Zn₂Ni₃Au₁₅ (Cm) by ML-r²SCAN → estimated electronic band gap 0.00 eV
Na₆MgTe₄ (Ibam), (011) facet by ML-r2SCAN+rVV10 → IP 4.38 eV
SrYAgTe₃ (P2₁/m) by ML-r2SCAN+rVV10 → estimated electronic band gap 0.84 eV
Rh₂VH₂ (I4/mmm), (001) facet by ML-RPBE → hydrogen adsorption energy calculated with the RPBE functional -0.19 eV
MnTi₄O₁₀ (I4₁/a) by ML-HSE → ion-clamped dielectric constant 6.01
amorphous Y0.6Nd0.4O1.29N0.14 on GaN by ML-r2SCAN with hybrid band edges (remark: a learned potential made the glass; this method failed a lab check; 4f levels left out) → electron injection barrier 1.22 eV
H in Mo at 650 K by ML-r²SCAN → Gibbs free energy of grain boundary segregation -0.84 eV
Ta2SiN (P63/mmc) by ML-r2SCAN, quasi-harmonic to first order → average linear CTE at 300 K (r2SCAN) 7.0 ppm/°C
Fe₈Pb₃ (C2/m) by ML-r²SCAN → plasma frequency 4.16 eV
AcCrCoSi₂ (Cmme), (100) facet by ML-r²SCAN → specific surface energy 1.44 J m-2
NaInSeS (Cc) by ML-r²SCAN (remark: without LO-TO splitting) → highest-frequency Γ mode without LO–TO splitting 314 cm^-1
ordered In₀.₁₂₅Ga₀.₈₇₅NbO₄ (Cm) by ML-r²SCAN (remark: without LO-TO splitting) → highest-frequency Γ mode without LO–TO splitting 930 cm^-1